Calculated results with some random noise added

compound  space group  case  functional  remark  result
In2O3  Ia-3  Br atom at an interstitial site in charge state -1, bixbyite  approximate r2SCAN  In r2SCAN a form with the displaced host atom further from the guest, or the host further rearranged, lies up to 0.3 eV below the lowest compact form  long-range migration barrier (in all three dimensions) 1.87 eV
monoclinic ZrO2  -  Ta on the Zr site beside Hf on the Zr site  approximate HSE06  -  binding energy (positive if they attract) (Hf_Zr(0) + Ta_Zr(+1) → Hf_Zr–Ta_Zr(+1)) 0.2 eV
litharge-type SnO  -  In substituting for Sn directly beside a single N atom replacing O  approximate HSE06  -  binding energy, neutral complex from neutral partners 0.31 eV
α-quartz SiO2  -  single Ge atom replacing Si paired with the V_Si defect at nearest-neighbour distance  approximate HSE06  a lower state of Ge_Si–v_Si(+1) may be missing; Ge_Si–v_Si can rearrange into a lower defect  binding energy (positive if they attract) (Ge_Si(0) + v_Si(0) + h⁺ → Ge_Si–v_Si(+1)) 1.67 eV
zinc-blende CdTe  -  vacancy of Cd next to interstitial H  approximate HSE06  -  charge-neutral pair binding energy 2.27 eV
Hf0.5Zr0.5O2 in hafnia's polar orthorhombic form, with Hf and Zr in alternate (001) planes  -  F in place of one O atom next to a vacancy on the O site  approximate HSE06  -  complex binding energy with E_F at the conduction band's bottom 0.79 eV
4H-SiC  -  Ga_Si-Ti_Si pair  approximate HSE06  -  transition level above valence band (0/-1) 0.38 eV
WS2  -  Cu(i)(+1), bulk 2H  approximate HSE06  -  kinetic barrier to long-range diffusion (within the (0 0 1) plane) 0.43 eV